AlGeO2N in Cc, Al on Ge's site, in the growth that favours it most by ML-r²SCAN with HSE06 band edges (remark: further charges may be stable) → energy of formation for net charge +2 with the electron chemical potential at the VBM 1.8 eV
Zn₂SnSe₄ in #82, Mn_Sn, at the chemical potential limit most favorable to the defect by ML-r²SCAN+rVV10 with HSE06 band edges (remark: further charges may be stable) → energy of formation for net charge +2 with the electron chemical potential at the VBM 1.4 eV
ScGaP2 in I-42d, P on Ga's site, in the growth that favours it most by ML-r²SCAN with HSE06 band edges (remark: further charges may be stable) → energy of formation for net charge +2 with the electron chemical potential at the VBM -0.6 eV
ZnMo₂O₇ in #4, Cr_Zn, at the chemical potential limit most favorable to the defect by ML-r²SCAN with HSE06 band edges (remark: further charges may be stable) → energy of formation for net charge +2 with the electron chemical potential at the VBM -3.3 eV
InSbS₃ in #62, B_S, at the chemical potential limit most favorable to the defect by ML-r²SCAN+rVV10 with HSE06 band edges (remark: further charges may be stable) → energy of formation for net charge +2 with the electron chemical potential at the VBM 0.8 eV
MoO₂ in #166, Mo_O, at the chemical potential limit most favorable to the defect by ML-r²SCAN+rVV10 with HSE06 band edges (remark: further charges may be stable) → energy of formation for net charge +2 with the electron chemical potential at the VBM 3.6 eV
LiCuCdF₆ in #163, V_Li, at the chemical potential limit most favorable to the defect by ML-r²SCAN with HSE06 band edges (remark: further charges may be stable) → energy of formation for net charge +2 with the electron chemical potential at the VBM 1.2 eV
La2Zr2O7 in Fd-3m, Co on Zr's site, in the growth that favours it most by ML-r²SCAN with HSE06 band edges (remark: further charges may be stable) → energy of formation for net charge +2 with the electron chemical potential at the VBM -0.5 eV
BaGe₂O₅ in #64, N_O, at the chemical potential limit most favorable to the defect by ML-r²SCAN with HSE06 band edges (remark: further charges may be stable) → energy of formation for net charge +2 with the electron chemical potential at the VBM 1.0 eV
MgAlSiO₄F in #15, N_O, at the chemical potential limit most favorable to the defect by ML-r²SCAN with HSE06 band edges (remark: further charges may be stable) → energy of formation for net charge +2 with the electron chemical potential at the VBM 0.3 eV
GaAl₇P₈ in #8, Pᵢ, at the chemical potential limit most favorable to the defect by ML-r²SCAN with HSE06 band edges (remark: further charges may be stable) → energy of formation for net charge +2 with the electron chemical potential at the VBM 2.1 eV
Bi2Se3 in Pnma, Eu on Bi's site, in the growth that favours it most by ML-r²SCAN+rVV10 with HSE06 band edges (remark: further charges may be stable) → energy of formation for net charge +2 with the electron chemical potential at the VBM 0.3 eV
CaF2 in Fm-3m, Li on Ca's site, in the growth that favours it most by ML-r²SCAN with HSE06 band edges (remark: further charges may be stable) → energy of formation for net charge +2 with the electron chemical potential at the VBM 1.7 eV
C₄H₁₀N₄Si in #4, Nb_H, at the chemical potential limit most favorable to the defect by ML-r²SCAN with HSE06 band edges (remark: further charges may be stable) → energy of formation for net charge +2 with the electron chemical potential at the VBM 0.6 eV
ZrTa₂SnO₈ in #1, Snᵢ, at the chemical potential limit most favorable to the defect by ML-r²SCAN with HSE06 band edges (remark: further charges may be stable) → energy of formation for net charge +2 with the electron chemical potential at the VBM -0.4 eV
BiAsO₃ in #13, Sb_O, at the chemical potential limit most favorable to the defect by ML-r²SCAN with HSE06 band edges (remark: further charges may be stable) → energy of formation for net charge +2 with the electron chemical potential at the VBM 0.3 eV
Hg₃BeSe₄ in #164, V_Hg, at the chemical potential limit most favorable to the defect by ML-r²SCAN+rVV10 with HSE06 band edges (remark: further charges may be stable) → energy of formation for net charge +2 with the electron chemical potential at the VBM 0.9 eV
AlTaO₄ in #12, Ru_Ta, at the chemical potential limit most favorable to the defect by ML-r²SCAN with HSE06 band edges (remark: further charges may be stable) → energy of formation for net charge +2 with the electron chemical potential at the VBM -0.4 eV
Sr₄Nb₂O₉ in #176, Li_Sr, at the chemical potential limit most favorable to the defect by ML-r²SCAN with HSE06 band edges (remark: further charges may be stable) → energy of formation for net charge +2 with the electron chemical potential at the VBM 0.4 eV
Ca₃HfGe₂O₉ in #14, V_O, at the chemical potential limit most favorable to the defect by ML-r²SCAN with HSE06 band edges (remark: further charges may be stable) → energy of formation for net charge +2 with the electron chemical potential at the VBM -4.7 eV
ZrNiSn in #216, Pt_Sn, at the chemical potential limit most favorable to the defect by ML-r²SCAN with HSE06 band edges (remark: further charges may be stable) → energy of formation for net charge +2 with the electron chemical potential at the VBM 1.9 eV
Sr₅Cu₁₂ZrSi₆Se₂₄ in #5, V_Cu, at the chemical potential limit most favorable to the defect by ML-r²SCAN+rVV10 with HSE06 band edges (remark: further charges may be stable) → energy of formation for net charge +2 with the electron chemical potential at the VBM 1.2 eV
AlGaInSb₃ in No. 44, Dy substitutional on In, at the allowed chemical potentials that minimize its formation energy by ML-r²SCAN+rVV10 with HSE06 band edges (remark: further charges may be stable) → energy of formation for net charge +2 with the electron chemical potential at the VBM 2.9 eV
MgZnTe2 in Pna21, interstitial Te, in the growth that favours it most by ML-r²SCAN with HSE06 band edges (remark: further charges may be stable) → energy of formation for net charge +2 with the electron chemical potential at the VBM 1.2 eV